Estimates from a network trained on simulations (not calculations).

1. samarium aluminate (SmAlO3) (space group P-1): ML-r2SCAN mean longitudinal polar phonon 62 meV
2. La6Al2GeS14 (space group P3): ML-r2SCAN mean longitudinal polar phonon 33 meV
3. RbTbZnTe3 (space group Cmcm): ML-r2SCAN mean longitudinal polar phonon 17 meV
4. Ca2Zn2O2TeS (space group P3m1): ML-r2SCAN mean longitudinal polar phonon 43 meV
5. Y3Sc5O12 (space group Ia-3d): ML-r2SCAN mean longitudinal polar phonon 68 meV
6. C8H5NOS2 (space group Pna2_1): ML-r²SCAN+rVV10 and r²SCAN mean longitudinal polar phonon 41 meV
7. BaAl2O4 (space group Ama2): ML-r2SCAN mean longitudinal polar phonon 40 meV
8. SrTi2O5 (space group Cmce): ML-r2SCAN mean longitudinal polar phonon 73 meV